- Ge5H3Rh2N3O5 (space group P2_1/c, #14): ML-r2SCAN+rVV10 electron effective mass 1.08 electron masses
- BaTiP2O8 (space group P-3): ML-r2SCAN electron effective mass 4.7 electron masses
- C15H16O2W2 (space group P-1, #2): ML-r2SCAN+rVV10 electron effective mass 8.6 electron masses
- BSe (space group P-3m1, #164): ML-r2SCAN+rVV10 electron effective mass 0.39 electron masses
- K2ZrV2O8 (space group P-3, #147): ML-r2SCAN electron effective mass 2.51 electron masses
- LaAlFeBiO6 (space group R-3, #148): ML-r2SCAN electron effective mass 12.4 electron masses
- CaHgO2 (space group C2/c, #15): ML-r2SCAN electron effective mass 0.72 electron masses
- Cs2LiRhH6 (space group P-3m1, #164): ML-r2SCAN electron effective mass 1.04 electron masses
- SrGa2I8 (space group C2/m): ML-r2SCAN+rVV10 electron effective mass 0.70 electron masses
- ScCaNaO3 (space group Imm2, #44): ML-r2SCAN electron effective mass 0.83 electron masses
- Sn2As2S5 (space group P-3m1, #164): ML-r2SCAN+rVV10, without spin-orbit coupling, over all directions electron effective mass 0.28 electron masses
- Mn2Co2O7 (space group Fd-3m, #227): ML-r2SCAN+U electron effective mass 1.32 electron masses
- Li2SrSiOSe3 (space group Cm, #8): ML-r2SCAN electron effective mass 0.41 electron masses
- NaBa2InTe3 (space group R3m): ML-r2SCAN electron effective mass 0.59 electron masses
- Al9Cd4Ga3Si4N20 (space group P2_1, #4): ML-r2SCAN+rVV10 electron effective mass 0.34 electron masses
- Zn8Te4S3O (space group I-42d): ML-r2SCAN electron effective mass 0.159 electron masses
- C16H12ClNO3 (space group P-1, #2): ML-r2SCAN+rVV10 electron effective mass 8.1 electron masses
- SrMg2As2 (space group P-3m1, #164): ML-r2SCAN electron effective mass 0.39 electron masses
- Zn2MnWO6 (space group P21/c): ML-r2SCAN+U electron effective mass 1.86 electron masses
- KNaNiO2 (space group P2_1/m, #11): ML-r2SCAN electron effective mass 9.4 electron masses
- GdAsO4 (space group C2/c): ML-r2SCAN electron effective mass 0.52 electron masses
- Rb4Al2S5 (space group Pna2_1, #33): ML-r2SCAN+rVV10 electron effective mass 0.36 electron masses
- Na3Y3SnS8 (space group R-3m, #166): ML-r2SCAN+rVV10 electron effective mass 0.43 electron masses
- Sr3LaAs3 (space group P2_13, #198): ML-r2SCAN+rVV10 electron effective mass 1.44 electron masses
- Ti5FeCo2Sn2O20 (space group P-1): ML-r2SCAN+U electron effective mass 8.5 electron masses
- Cd2Os2O7 (space group Fd-3m): ML-r2SCAN electron effective mass 1.04 electron masses
- Rb4CeO4 (space group P-1, #2): ML-r2SCAN electron effective mass 6.6 electron masses
- Cs2TiO3 (space group Cmce, #64): ML-r2SCAN electron effective mass 2.38 electron masses
- Hg4Pd4SeS3Br4 (space group Pbam, #55): ML-r2SCAN electron effective mass 0.53 electron masses
- Rb2YbMgBi2 (space group P-4m2): ML-r2SCAN+rVV10 electron effective mass 0.31 electron masses
- In2GeSe5 (space group Pc, #7): ML-r2SCAN+rVV10 electron effective mass 0.238 electron masses
- Al2TeSeI2 (space group Cm, #8): ML-r2SCAN+rVV10 electron effective mass 0.44 electron masses